ML estimates for real and hypothetical materials (not simulated directly)

compound; method; remark; per-atom formation energy [eV/atom]
Si₀.₆₃₄C₀.₀₉₈N₀.₂₆₈:H glass (18 at.% H, mass density 2.290 g cm⁻³); ML-r2SCAN+rVV10; a learned potential made the glass; -0.27
Al-Hf-Zr-O glass (cation ratio Al:Hf:Zr = 85:9:6); ML-r2SCAN+rVV10; a learned potential made the glass; -3.31
glassy Co-B-Si (18 at.% B and 6 at.% Si, balance Co); ML-r2SCAN; a learned potential made the glass; -0.01
amorphous Ti81La19 oxide; ML-r2SCAN+rVV10; a learned potential made the glass; -3.44
amorphous In20Ag11As12Se57; ML-r2SCAN+rVV10; a learned potential made the glass; -0.30
Sb-Se-W-As glass (29 at.% Se, 25 at.% W and 17 at.% As, balance Sb); ML-r2SCAN+rVV10; a learned potential made the glass; -0.10
amorphous Ta57Ba43 oxide; ML-r2SCAN+rVV10; a learned potential made the glass; -3.21
amorphous Sb18As12Te58Se12; ML-r2SCAN+rVV10; a learned potential made the glass; 0.03
glassy Ta-W (22 at.% W, balance Ta); ML-r2SCAN; a learned potential made the glass; 0.22
S-Sb-As-Se glass (23 at.% Sb, 14 at.% As and 9 at.% Se, balance S); ML-r2SCAN+rVV10; a learned potential made the glass; -0.11
amorphous Ge36Zn33Hf16Ga15 oxide; ML-r2SCAN+rVV10; a learned potential made the glass; -2.10
silicon boron aluminum lanthanum oxide glass (Si₀.₃₅B₀.₂₃Al₀.₂₂La₀.₂O₁.₆₇₅); ML-r2SCAN+rVV10; a learned potential made the glass; -3.11
amorphous Si54Ni33P13 oxide; ML-r2SCAN+rVV10; a learned potential made the glass; -2.60
amorphous Si92Sc8 oxynitride with 40% N; ML-r2SCAN+rVV10; a learned potential made the glass; -2.17
amorphous As51Si17Te32; ML-r2SCAN+rVV10; a learned potential made the glass; 0.07
amorphous Y63W15H22 at 2.199 g/cm³; ML-r2SCAN+rVV10; a learned potential made the glass; -0.03
niobium aluminum tantalum barium oxide glass (Nb₀.₆₁Al₀.₂₂Ta₀.₁₁Ba₀.₀₆O₂.₁₉); ML-r2SCAN+rVV10; a learned potential made the glass; -2.97
Sr-Se-Te glass (45 at.% Se and 4 at.% Te, balance Sr); ML-r2SCAN+rVV10; a learned potential made the glass; -1.75
amorphous La57Si29Hf14 oxide; ML-r2SCAN+rVV10; a learned potential made the glass; -3.58
amorphous Lu60Al26S14 oxide; ML-r2SCAN+rVV10; a learned potential made the glass; -3.44
Al₁₅.₃Y₁₁.₃Nb₈.₂W₄.₃O₃₅.₉N₂₅ glass; ML-r2SCAN+rVV10; a learned potential made the glass; -2.47
titanium magnesium aluminum oxide glass (Ti₀.₅₆Mg₀.₂₈Al₀.₁₆O₁.₆₄); ML-r2SCAN+rVV10; a learned potential made the glass; -3.23
C-Fe-N glass (11 at.% Fe and 11 at.% N, balance C); ML-r2SCAN; a learned potential made the glass; 0.24
titanium aluminum lanthanum oxide glass (Ti₀.₅₆Al₀.₃₃La₀.₁₁O₁.₇₈); ML-r2SCAN+rVV10; a learned potential made the glass; -3.36